Values estimated by a neural network (not simulated directly)

Calculations on ZnInGeAu5 (Immm) with ML-DFT-r2SCAN yield an imaginary dielectric function ε2 (interband only) at 1 eV of 54.2. Calculations on ZnHf2Rh4Ge (R-3m) with ML-DFT-r2SCAN yield an imaginary dielectric function ε2 (interband only) at 1 eV of 17.7. With ML-r2SCAN+U+rVV10, we obtain for Fr2CrBr4 (I4/mmm) an imaginary dielectric function ε2 (interband only) at 1 eV of 1.09. With ML-DFT-r2SCAN, we obtain for RuRhCuSi (F-43m) an imaginary dielectric function ε2 (interband only) at 1 eV of 23.0. Calculations on Mg3Nb2NiGa3 (R3) with ML-DFT-r2SCAN yield an imaginary dielectric function ε2 (interband only) at 1 eV of 37.1. Calculations on Pt2CrSb (Cmmm) with ML-DFT-r2SCAN yield an imaginary dielectric function ε2 (interband only) at 1 eV of 36.7. Calculations on BaPt2As2 (P4/mmm) with ML-DFT-r2SCAN yield an imaginary dielectric function ε2 (interband only) at 1 eV of 16.9. With ML-DFT-r2SCAN, we obtain for Ba2AcAg3O6 (P4/mmm) an imaginary dielectric function ε2 (interband only) at 1 eV of 0.67. With ML-DFT-r2SCAN, we obtain for ScAl6Si3AgRu4 (P4/mmm) an imaginary dielectric function ε2 (interband only) at 1 eV of 19.4. With ML-DFT-r2SCAN, we obtain for ZrTa11Si24 (P1) an imaginary dielectric function ε2 (interband only) at 1 eV of 17.5. Calculations on Ti4AlGe7 (I-4m2) with ML-DFT-r2SCAN yield an imaginary dielectric function ε2 (interband only) at 1 eV of 33.7. Calculations on SbRhAs (P42/mmc) with ML-DFT-r2SCAN yield an imaginary dielectric function ε2 (interband only) at 1 eV of 13.8. With ML-DFT-r2SCAN, we obtain for TbZn2 (P-3m1) an imaginary dielectric function ε2 (interband only) at 1 eV of 35.5. Calculations on ScW2Al4 (I4/mmm) with ML-DFT-r2SCAN yield an imaginary dielectric function ε2 (interband only) at 1 eV of 30.0. With ML-DFT-r2SCAN, we obtain for Mg2PtAg6 (P42/mnm) an imaginary dielectric function ε2 (interband only) at 1 eV of 27.9. Calculations on ScCuRuSi2 (I-4m2) with ML-DFT-r2SCAN yield an imaginary dielectric function ε2 (interband only) at 1 eV of 39.1. Calculations on Ti5Fe2Ge5Ir3Ru3Au2 (I4/mmm) with ML-DFT-r2SCAN yield an imaginary dielectric function ε2 (interband only) at 1 eV of 27.6. Calculations on SrYPd4In2 (P-6m2) with ML-DFT-r2SCAN yield an imaginary dielectric function ε2 (interband only) at 1 eV of 15.9. With ML-DFT-r2SCAN, we obtain for Ta5Ti4 (I4/mmm) an imaginary dielectric function ε2 (interband only) at 1 eV of 37.3. Calculations on Mg10Cu9Si2 (Fmm2) with ML-DFT-r2SCAN yield an imaginary dielectric function ε2 (interband only) at 1 eV of 60. With ML-DFT-r2SCAN, we obtain for MgIr4Zn8 (I4/mmm) an imaginary dielectric function ε2 (interband only) at 1 eV of 12.9. With ML-DFT-r2SCAN, we obtain for Ir3Pd2Rh9 (I4mm) an imaginary dielectric function ε2 (interband only) at 1 eV of 79. Calculations on Hf4Te5S (C2/m) with ML-DFT-r2SCAN yield an imaginary dielectric function ε2 (interband only) at 1 eV of 9.0. With ML-DFT-r2SCAN, we obtain for In3Zn (Imma) an imaginary dielectric function ε2 (interband only) at 1 eV of 60. Calculations on ThMn4NbAl2B16 (P3) with ML-DFT-r2SCAN yield an imaginary dielectric function ε2 (interband only) at 1 eV of 32.6. With ML-DFT-r2SCAN, we obtain for Cs2PtHg (Cmcm) an imaginary dielectric function ε2 (interband only) at 1 eV of 9.1. Calculations on LaY3InAg3Pd2 (Pm) with ML-DFT-r2SCAN yield an imaginary dielectric function ε2 (interband only) at 1 eV of 33.1. With ML-r2SCAN+rVV10, we obtain for Ag4I2BrClF2 (Pmm2) an imaginary dielectric function ε2 (interband only) at 1 eV of 3.57. With ML-DFT-r2SCAN, we obtain for TmPd2Sb2 (P4/nmm) an imaginary dielectric function ε2 (interband only) at 1 eV of 29.5. Calculations on Cu7Se5 (C2/m) with ML-DFT-r2SCAN yield an imaginary dielectric function ε2 (interband only) at 1 eV of 9.2. Calculations on Sr2BiS4 (Pbam) with ML-r2SCAN+rVV10 yield an imaginary dielectric function ε2 (interband only) at 1 eV of 3.63. With ML-DFT-r2SCAN, we obtain for Hf6Ta3Nb8Si12 (P4/mbm) an imaginary dielectric function ε2 (interband only) at 1 eV of 39.4.